ML-r²SCAN+rVV10 with HSE06 band edges gives a Bi(0001) contact to α-In2Se3 monolayer (octahedral In down) (remark: this method failed a lab check) an electron injection barrier of -0.43 eV.

ML-r²SCAN+rVV10 with HSE06 band edges gives a NiSi2(111) contact to GaSe monolayer (remark: this method failed a lab check) an electron injection barrier of 1.20 eV.

ML-r²SCAN+rVV10 with HSE06 band edges gives monolayer GaSe on Ta2Se (remark: this method failed a lab check) an electron injection barrier of 0.50 eV.

ML-r²SCAN+rVV10 with HSE06 band edges predicts that a HfN(100) contact to MoSe2 monolayer (remark: this method failed a lab check) has an electron injection barrier of 0.45 eV.

ML-r²SCAN+rVV10 with HSE06 band edges predicts that monolayer ZrS3 on Rh(100) (remark: this method failed a lab check) has an electron injection barrier of 0.31 eV.

ML-r²SCAN+rVV10 with HSE06 band edges predicts that a MoSi2(110) contact to MoSSe monolayer (Se side down) (remark: this method failed a lab check) has an electron injection barrier of 0.65 eV.

ML-r²SCAN+rVV10 with HSE06 band edges predicts that a Zr(0001) contact to PtTe2 monolayer (remark: this method failed a lab check) has an electron injection barrier of 1.00 eV.

ML-r²SCAN+rVV10 with HSE06 band edges gives a VN(100) contact to ZrS2 monolayer (remark: this method failed a lab check) an electron injection barrier of 0.31 eV.

ML-r²SCAN+rVV10 with HSE06 band edges gives monolayer PtS2 on Ag(111) (remark: this method failed a lab check) an electron injection barrier of 0.81 eV.

ML-r²SCAN+rVV10 with HSE06 band edges gives a Pd(111) contact to h-BN monolayer (remark: this method failed a lab check) an electron injection barrier of 3.26 eV.

ML-r²SCAN+rVV10 with HSE06 band edges gives an IrTe2 contact to MoS2 monolayer (remark: this method failed a lab check) an electron injection barrier of 0.79 eV.

ML-r²SCAN+rVV10 with HSE06 band edges gives a Sb(0001) contact to MoS2 monolayer (remark: this method failed a lab check) an electron injection barrier of 0.21 eV.